Output of a DFT surrogate for known or invented materials (not first-principles results)

ML-LDA run on Zn2Ge (Pnma) finished: bulk elastic modulus = 80 GPa
ML-r²SCAN+rVV10 with HSE06 band edges run on rhodium monotelluride (10-10) [P63/mmc] deposited on barium aluminate (0001) [P6322] (remark: this method failed a lab check) finished: E_c − E_F at the interface = 3.29 eV